Surrogate-model predictions

ML-predicted r²SCAN+rVV10 gives LiNbO3(11−20) with an Ag(001) overlayer (remark: this method failed a lab check: a work of adhesion's change between two substrates) a work of separation of 0.7 J/m².